# Output of a DFT surrogate for possibly hypothetical materials (not simulated directly)

compound; symmetry; system; method; remark; result
SrSnO₃/K₀.₅Na₀.₅TaO₃ interface, coherently strained to (001)-oriented NaTaO₃; -; -; an ML model of a dielectric-dependent hybrid+SOC; this method failed a lab check; electron barrier from the first layer into the second -0.4 eV
GeS₂; I4₁/acd, No. 142; N_S center; ML-DD-RSH-CAM; further charges may be stable; transition level above valence band (0/-1) 1.8 eV
LiOH(001) [P4/nmm]/Zr₂N₂S(0001) [P6₃/mmc] heterointerface; -; -; ML-r²SCAN+rVV10 with HSE06 band edges; -; valence offset (film less substrate) -2.6 eV
(112̄1)-oriented Sn₂Br₂S surface; P3̄c1, No. 165; -; ML-RPBE; -; adsorption energy of H by RPBE 1.1 eV
CoSO₃·5H₂O; P1, No. 1; -; ML-DFT (r2SCAN); -; shear modulus 15 GPa
amorphous Ni74B20Cr6; -; -; ML-DFT (r2SCAN); a learned potential made the glass; density 8.3 g/cm³
BiSe₂(101̄) [C2/m] covered by LaPb₃(100) [Pm3̄m]; -; -; ML-r²SCAN+rVV10 with HSE06 band edges; this method failed a lab check; electron barrier 0.2 eV
Cr₂Nb₃N₆; P6₃/mcm, No. 193; -; ML-DFT (r2SCAN); -; predicted band gap 0.0 eV
amorphous Hf₀.₇Zr₀.₂₁Al₀.₀₉O₀.₅₅N₀.₉₃₇; -; -; ML-r²SCAN+rVV10; a learned potential made the glass; Young's modulus 164 GPa
ML GaTe on a TiTe₂ electrode; -; -; ML-r²SCAN+rVV10; -; unrelaxed work of separation 0.2 J/m²
Ho₅O₉; C2/c, No. 15; -; ML-r²SCAN+U; -; bulk modulus 153 GPa
FePd8Pt7Au8; R-3; -; ML-DFT (r2SCAN); -; plasma frequency 4.2 eV